Compound, Space group, Method, Result
CsGaSi2O6, C2/c, ML-DFT-r2SCAN, ε_∞ 2.7
WMoO6, P2_1/c, ML-DFT-HSE06, ε_∞ 5.5
Au3GaS4, Pm, ML-DFT-r2SCAN, ε_elec from r2SCAN 10
MgTe2O5, P2_1/c, ML-DFT-r2SCAN, ε_elec from r2SCAN 3.9